Machine-learning estimates, not calculations

Formula & Space group & Case & Method & Remark & Result \\
\hline
rock-salt tantalum carbide & Fm-3m & tantalum-vacancy-assisted migration of tantalum-site arsenic & estimated DFT-r2SCAN & - & migration barrier 4.37 eV \\
TiO2 & P42/mnm & Fe migration by the vacancy mechanism, rutile, on Ti's site, paired with a vacancy of Ti, charge -5 & ML-predicted DFT-r2SCAN & - & migration barrier 1.62 eV \\
bixbyite indium oxide & - & yttrium-fluorine pair (Y_In–F_i) & ML-DFT-HSE06 & - & E_bind for EF at midgap (> 0 is attractive) 0.5 eV \\
hexagonal lanthanum oxide & P-3m1 & lithium-tantalum pair (Li_La–Ta_La) & ML-DFT-HSE06 & shallow levels aren't counted & trap level Et − Ev (0/+2) 1.16 eV \\
CuAu-I ordered InGaAs2 & - & fluorine-magnesium pair (F_As–Mg_In), compositionally ordered alloy & surrogate DFT-HSE06 & - & E_bind for (F_As-Mg_In)^{+1} from F_As^{+2} + Mg_In^{-1} (> 0 is attractive) 1.14 eV \\
tungstenite (tungsten disulfide) & P63/mmc & carbon-selenium pair (C_W–Se_S) & surrogate DFT-HSE06 & - & E_bind for EF at the VBM (> 0 is attractive) 0.14 eV \\
beta-silicon carbide & - & carbon-tungsten pair (C_Si–W_Si) & estimated DFT-HSE06 & - & E_bind for (C_Si-W_Si)^{+1} from C_Si^{0} + W_Si^{+1} (> 0 is attractive) 0.33 eV \\
gallium nitride & - & cadmium-strontium pair (Cd_Ga–Sr_Ga) & ML-estimated DFT-HSE06 & - & E_bind for (Cd_Ga-Sr_Ga)^{-1} from Cd_Ga^{-1} + Sr_Ga^{0} (> 0 is attractive) 0.28 eV \\
monoclinic zirconia & - & phosphorus-hydrogen pair (P_O–H_i) & ML-estimated DFT-HSE06 & shallow levels aren't counted & trap level Et − Ev (0/+2) 2.38 eV \\
c-boron nitride & - & aluminum-yttrium pair (Al_B–Y_B) & estimated DFT-HSE06 & - & E_bind for (Al_B-Y_B)^{+1} from Al_B^{0} + Y_B^{+1} (> 0 is attractive) 0.18 eV \\
hafnon (hafnium silicate) & - & zinc-vacancy pair (Zn_Si–V_O) & ML-estimated DFT-HSE06 & - & E_bind for neutral defects (> 0 is attractive) 6.8 eV \\
silicon & - & lithium-nitrogen pair (Li_i–N_i) & estimated DFT-HSE06 & - & E_bind for neutral defects (> 0 is attractive) 1.66 eV \\
o-hafnium oxide & Pca21 & carbon-lutetium pair (C_O–Lu_Hf) & ML-predicted DFT-HSE06 & - & E_bind for (C_O-Lu_Hf)^{+2} from C_O^{+3} + Lu_Hf^{-1} (> 0 is attractive) 0.73 eV \\
zinc oxide & - & vacancy-lithium pair (V_Zn–Li_i) & estimated DFT-HSE06 & - & E_bind for EF at the VBM (> 0 is attractive) 0.83 eV \\
zinc-blende InP & F-43m & Nb on In's site next to interstitial F & ML-estimated DFT-HSE06 & shallow levels aren't counted & trap level Et − Ev (0/+1) 1.06 eV \\
bixbyite scandium oxide & Ia-3 & rhenium interstitial migration, 3+ charge state & ML-DFT-r2SCAN & - & migration barrier 2.37 eV \\